Learned estimates of DFT results for materials that may not exist.

ML-r2SCAN with HSE06's shift run on Ge14Te64S22 glass (remark: a learned potential made the glass; this method failed a lab check) finished: estimated Tauc gap energy E_T = 0.70 eV
ML-r2SCAN with HSE06's shift run on amorphous P40Bi38Ni14Ta8 oxide (remark: a learned potential made the glass; this method failed a lab check) finished: estimated Tauc gap energy E_T = 4.30 eV
ML-r2SCAN with HSE06's shift run on 82.9SiO2–10.5P2O5–6.6SrO glass (mol%) (remark: a learned potential made the glass; this method failed a lab check) finished: estimated Tauc gap energy E_T = 7.42 eV
ML-r2SCAN with HSE06's shift run on amorphous Zn42Sn41Hf17 oxide (remark: a learned potential made the glass; this method failed a lab check) finished: estimated Tauc gap energy E_T = 2.81 eV
ML-r2SCAN with HSE06's shift run on Ge25S75 glass (remark: a learned potential made the glass; this method failed a lab check) finished: estimated Tauc gap energy E_T = 2.41 eV
ML-r2SCAN with HSE06's shift run on amorphous Y87Ni13 oxynitride with 25% N (remark: a learned potential made the glass; this method failed a lab check) finished: estimated Tauc gap energy E_T = 3.24 eV
ML-r2SCAN with HSE06's shift run on W0.93Al0.07O2.289N0.404 glass (remark: a learned potential made the glass; this method failed a lab check) finished: estimated Tauc gap energy E_T = 3.57 eV
ML-r2SCAN with HSE06's shift run on Ge24As41Se22Te13 glass (remark: a learned potential made the glass; this method failed a lab check) finished: estimated Tauc gap energy E_T = 0.84 eV
ML-r2SCAN with HSE06's shift run on 88Al2O3–6B2O3–6P2O5 glass (mol%) (remark: a learned potential made the glass; this method failed a lab check) finished: estimated Tauc gap energy E_T = 5.84 eV
ML-r2SCAN with HSE06's shift run on Ag43S40Ta17 glass (remark: a learned potential made the glass; this method failed a lab check) finished: estimated Tauc gap energy E_T = 1.86 eV
ML-r2SCAN with HSE06's shift run on amorphous Si70Ca30 oxynitride with 28% N (remark: a learned potential made the glass; this method failed a lab check) finished: estimated Tauc gap energy E_T = 5.49 eV
ML-r2SCAN with HSE06's shift run on 84.8Ta2O5–5.7Sc2O3–9.5MgO glass (mol%) (remark: a learned potential made the glass; this method failed a lab check) finished: estimated Tauc gap energy E_T = 4.69 eV
ML-r2SCAN with HSE06's shift run on Ge52Sn11Se37 glass (remark: a learned potential made the glass; this method failed a lab check) finished: estimated Tauc gap energy E_T = 0.51 eV
ML-r2SCAN with HSE06's shift run on glassy Si23Sn77 (remark: a learned potential made the glass; this method failed a lab check) finished: estimated Tauc gap energy E_T = 0.48 eV
ML-r2SCAN with HSE06's shift run on 46La2O3–34Nb2O5–20Al2O3 glass (mol%) (remark: a learned potential made the glass; this method failed a lab check) finished: estimated Tauc gap energy E_T = 4.73 eV
ML-r2SCAN with HSE06's shift run on amorphous Cr49Ta31Ni20 oxide (remark: a learned potential made the glass; this method failed a lab check) finished: estimated Tauc gap energy E_T = 3.83 eV
ML-r2SCAN with HSE06's shift run on Ge18Sn13Te57S12 glass (remark: a learned potential made the glass; this method failed a lab check) finished: estimated Tauc gap energy E_T = 0.45 eV
ML-r2SCAN with HSE06's shift run on As43Te57 glass (remark: a learned potential made the glass; this method failed a lab check) finished: estimated Tauc gap energy E_T = 0.68 eV
ML-r2SCAN with HSE06's shift run on amorphous As30Te42S28 (remark: a learned potential made the glass; this method failed a lab check) finished: estimated Tauc gap energy E_T = 0.87 eV
ML-r2SCAN with HSE06's shift run on 69.7SiO2–12.4Al2O3–18MgO glass (mol%) (remark: a learned potential made the glass; this method failed a lab check) finished: estimated Tauc gap energy E_T = 6.42 eV
ML-r2SCAN with HSE06's shift run on Ga21W4Se30Te45 glass (remark: a learned potential made the glass; this method failed a lab check) finished: estimated Tauc gap energy E_T = 0.80 eV
ML-r2SCAN with HSE06's shift run on 81.7SiO2–18.3P2O5 glass (mol%) (remark: a learned potential made the glass; this method failed a lab check) finished: estimated Tauc gap energy E_T = 7.76 eV
ML-r2SCAN with HSE06's shift run on Sb3Se47Hf50 glass (remark: a learned potential made the glass; this method failed a lab check) finished: estimated Tauc gap energy E_T = 2.48 eV
ML-r2SCAN with HSE06's shift run on amorphous Ge40La32Te11S17 (remark: a learned potential made the glass; this method failed a lab check) finished: estimated Tauc gap energy E_T = 1.57 eV